Values estimated by a neural network for materials that may not exist.

1. orthorhombic Ba<sub>3</sub>P<sub>4</sub>(110)/cubic ZnSe(110) junction: ML-r2SCAN+rVV10 with HSE06 band edges valence band offset of Ba<sub>3</sub>P<sub>4</sub> with respect to ZnSe 1.23 eV